Task: estimate the ML-r²SCAN with HSE06's shift result for hafnium yttrium aluminum oxynitride glass (Y/(Hf+Y+Al) = 0.16, Al/(Hf+Y+Al) = 0.08, N/(N+O) = 0.5) (remark: a learned potential made the glass; this method failed a lab check).
Answer: estimated Tauc gap 3.3 eV